Throughout this document, values are a machine-learned model's estimates of what the named functional would produce, not calculations or measurements. Some random noise has been added.

The predicted total association energy (energy released when the vacancy and all dopants come together, all species neutral) for a single NAl3V defect in germanium, using ML-predicted HSE06, is about 3.0 eV.
Modelling interstitial Ru paired with a single Li interstitial at nearest-neighbour distance in Si (remark: all defects neutral) with ML-predicted HSE06, one finds that the defect-defect binding energy is 0.6 eV.
If you need the trapping energy (energy released when the neutral cluster binds one more neutral interstitial) for the Pt_i defect bound to a dopant-vacancy complex of composition N4V in germanium, ML-predicted HSE06 gives 0.9 eV.
Question: For the defect in silicon made by adding Li at an interstitial site to a vacant site bordered by one As in substitutional positions, what is the sequential binding energy (energy with which the preformed neutral cluster holds one further neutral interstitial) in ML-predicted HSE06? Answer: 1.77 eV.
Density functional theory with ML-predicted HSE06 puts the binding energy (energy released when two neutral defects form a neutral pair) for the Ru-on-Ge substitution as a nearest neighbour of the Zr_Ge substitutional defect in SiGe, ordered as zinc blende (the real alloy is random) at about 0.3 eV.
Q: What is the ML-predicted HSE06 defect-pair binding energy for a defect pair in Ge with substitutional Mo next to Bi on the Ge sublattice (remark: all defects neutral)? A: 1.1 eV.
The predicted neutral-state binding energy for interstitial Mn directly beside Sc occupying one Ge site in SiGe, ordered as zinc blende (the real alloy is random), using ML-predicted HSE06, is 1.8 eV.
With exchange and correlation described by ML-predicted HSE06, the pair binding energy for the first-neighbour pair formed by Zn occupying one Si site and one P atom in place of a host Si atom in Si (remark: all defects neutral) is about 2.4 eV.
The defect-pair binding energy obtained with ML-predicted HSE06 for a substitutional Sn atom adjacent to an extra Ti atom between lattice sites in germanium (remark: all defects neutral) is about 0.7 eV.
In the ML-predicted HSE06 description of Zn occupying one Ge site as a nearest neighbour of the Hf_i defect in SiGe (F-43m) (remark: all defects neutral), the pairwise binding energy is about 2.32 eV.
